# Learned estimates of DFT results for possibly hypothetical materials (not first-principles results)

At the ML-r²SCAN level, LiCu3MnS4 in P-43m shows an interband ε2 (1.25 eV) of 2.32.